These calculated values have been blurred a little, so none is exact

Calculations on a defect pair of a Ba-for-Hf substitution and an In-for-Hf substitution in m-HfO$_{2}$ with approximate hybrid DFT (HSE06) (remark: the host may rearrange around Ba_Hf–In_Hf(0); the host may rearrange around Ba_Hf–In_Hf(-1)) yield a (0/−) acceptor level below the conduction band of 4.59 eV.